Surrogate-model predictions

Sr on Ga's site next to interstitial Na in wurtzite GaN (P63mc) was studied in ML-HSE06, where its pairing energy (energy released on pairing) for EF = Ev + Eg/2 equals 0.65 eV.
Interstitial He (Heᵢ) diffusion in β-Si₃N₄ (P6₃/m) (q=+2) was studied in ML-r²SCAN, where its migration barrier equals 0.34 eV.